Compound, Functional, Remark, ΔEf [eV atom⁻¹]
glassy Si₁₇.₁In₈.₆Zn₇.₄Sn₄.₁O₆₂.₈, ML-r2SCAN+rVV10, a learned potential made the glass, -2.32
amorphous Hf78Si17Y5 oxynitride with 50% N, ML-r2SCAN+rVV10, a learned potential made the glass, -2.58
"glassy Ti–B–O–N (37.2 at.% Ti, 1.5 at.% B, 30.7 at.% O and 30.7 at.% N)", ML-r2SCAN+rVV10, a learned potential made the glass, -2.27
"glassy Si–B–O–N (29.5 at.% Si, 7.4 at.% B, 49.2 at.% O and 13.9 at.% N)", ML-r2SCAN+rVV10, a learned potential made the glass, -2.39
glassy ScTeS (atomic ratio Sc:Te:S = 51:32:17), ML-r2SCAN+rVV10, a learned potential made the glass, -1.23
amorphous Si94Al6 oxynitride with 35% N, ML-r2SCAN+rVV10, a learned potential made the glass, -2.20
amorphous Hf57Ta25La18 oxide, ML-r2SCAN+rVV10, a learned potential made the glass, -3.59
amorphous C64N18Si11B7 at 2.788 g/cm³, ML-r2SCAN+rVV10, a learned potential made the glass, 0.13
amorphous Al84Ni6H10 at 2.604 g/cm³, ML-r2SCAN+rVV10, a learned potential made the glass, 0.11
glassy Zn₃₂.₆In₉.₈Al₂.₃Ga₁.₉O₅₃.₅, ML-r2SCAN+rVV10, a learned potential made the glass, -1.71
glassy AlGeTe (atomic ratio Al:Ge:Te = 3:39:58), ML-r2SCAN+rVV10, a learned potential made the glass, 0.03
glassy Hf₂₀Zr₁₀.₂K₆.₂O₆₃.₆, ML-r2SCAN+rVV10, a learned potential made the glass, -3.59
non-crystalline Ta₅Zr₃Nb₂, ML-r²SCAN, a learned potential made the glass, 0.20
amorphous Fe43Ni40Mo17, ML-r²SCAN, a learned potential made the glass, 0.14
non-crystalline FeSiB (atomic ratio Fe:Si:B = 79:5:16), ML-r²SCAN, a learned potential made the glass, 0.01
non-crystalline FeCoZr (atomic ratio Fe:Co:Zr = 57:28:15), ML-r²SCAN, a learned potential made the glass, 0.02
glassy Mg₂₁Si₁₇.₇Ti₁.₆O₅₉.₇, ML-r2SCAN+rVV10, a learned potential made the glass, -3.00
glassy SiSbTeSe (atomic ratio Si:Sb:Te:Se = 19:15:57:9), ML-r2SCAN+rVV10, a learned potential made the glass, -0.03
glassy Ba₁₇Hf₁₃.₆Nb₇.₂O₆₂.₂, ML-r2SCAN+rVV10, a learned potential made the glass, -3.38
amorphous Co70Sr19Na11 oxide, ML-r2SCAN+rVV10, a learned potential made the glass, -1.91
amorphous Ge33La15Se36Te16, ML-r2SCAN+rVV10, a learned potential made the glass, -0.51
"glassy Al–Si–O–N (33 at.% Al, 8.3 at.% Si, 44 at.% O and 14.7 at.% N)", ML-r2SCAN+rVV10, a learned potential made the glass, -2.65
amorphous Hf11Si28Se61, ML-r2SCAN+rVV10, a learned potential made the glass, -0.56
glassy Ti₁₇.₃Hf₁₆O₆₆.₇, ML-r2SCAN+rVV10, a learned potential made the glass, -3.51